1L-TiS3/Ir(111)
functional: ML-r2SCAN+rVV10 with HSE06 band edges
remark: this method failed a lab check
Φ_Bn: 0.16 eV

monolayer GaS on Mo(111)
functional: ML-r2SCAN+rVV10 with HSE06 band edges
remark: this method failed a lab check
Φ_Bn: 1.00 eV

1L-BiOI/HfTe2
functional: ML-r2SCAN+rVV10 with HSE06 band edges
remark: this method failed a lab check
Φ_Bn: 0.05 eV

1L-h-BN/CoSi2(110)
functional: ML-r2SCAN+rVV10 with HSE06 band edges
remark: this method failed a lab check
Φ_Bn: 3.56 eV

1L-PtSe2/In(101)
functional: ML-r2SCAN+rVV10 with HSE06 band edges
remark: this method failed a lab check
Φ_Bn: 0.62 eV

1L-ZrS2/Bi(0001)
functional: ML-r2SCAN+rVV10 with HSE06 band edges
remark: this method failed a lab check
Φ_Bn: 0.25 eV

monolayer BiOBr on ZrN(100)
functional: ML-r2SCAN+rVV10 with HSE06 band edges
remark: this method failed a lab check
Φ_Bn: -0.87 eV

monolayer GaS on ZrC(100)
functional: ML-r2SCAN+rVV10 with HSE06 band edges
remark: this method failed a lab check
Φ_Bn: 0.35 eV

1L-PdSe2/CoSi2(111)
functional: ML-r2SCAN+rVV10 with HSE06 band edges
remark: this method failed a lab check
Φ_Bn: 1.02 eV

1L-arsenene/Cu(100)
functional: ML-r2SCAN+rVV10 with HSE06 band edges
remark: this method failed a lab check
Φ_Bn: 0.70 eV

monolayer α-In2Se3 (octahedral In down) on Co(10-10)
functional: ML-r2SCAN+rVV10 with HSE06 band edges
remark: this method failed a lab check
Φ_Bn: -0.16 eV

monolayer ZrS2 on ZrTe2
functional: ML-r2SCAN+rVV10 with HSE06 band edges
remark: this method failed a lab check
Φ_Bn: 0.27 eV

monolayer WSi2N4 on MoSi2(110)
functional: ML-r2SCAN+rVV10 with HSE06 band edges
remark: this method failed a lab check
Φ_Bn: 0.83 eV

monolayer PdSe2 on Sb(0001)
functional: ML-r2SCAN+rVV10 with HSE06 band edges
remark: this method failed a lab check
Φ_Bn: 0.77 eV

monolayer WSSe (Se side down) on Rh(110)
functional: ML-r2SCAN+rVV10 with HSE06 band edges
remark: this method failed a lab check
Φ_Bn: 1.08 eV

monolayer PbI2 on Pd(100)
functional: ML-r2SCAN+rVV10 with HSE06 band edges
remark: this method failed a lab check
Φ_Bn: 1.00 eV

1L-BiOCl/TaSe2
functional: ML-r2SCAN+rVV10 with HSE06 band edges
remark: this method failed a lab check
Φ_Bn: 0.93 eV

1L-ZrSe2/Pt3Sn(111)
functional: ML-r2SCAN+rVV10 with HSE06 band edges
remark: this method failed a lab check
Φ_Bn: 0.33 eV

1L-GaS/Al(111)
functional: ML-r2SCAN+rVV10 with HSE06 band edges
remark: this method failed a lab check
Φ_Bn: 0.62 eV

1L-SnO/Cu(100)
functional: ML-r2SCAN+rVV10 with HSE06 band edges
remark: this method failed a lab check
Φ_Bn: 1.59 eV

1L-SnSe/Zn(0001)
functional: ML-r2SCAN+rVV10 with HSE06 band edges
remark: this method failed a lab check
Φ_Bn: 0.70 eV

1L-MoSi2N4/Td-WTe2
functional: ML-r2SCAN+rVV10 with HSE06 band edges
remark: this method failed a lab check
Φ_Bn: 0.95 eV

1L-antimonene/Pd(111)
functional: ML-r2SCAN+rVV10 with HSE06 band edges
remark: this method failed a lab check
Φ_Bn: 1.01 eV

1L-GaSe/Nb2CS2
functional: ML-r2SCAN+rVV10 with HSE06 band edges
remark: this method failed a lab check
Φ_Bn: 2.23 eV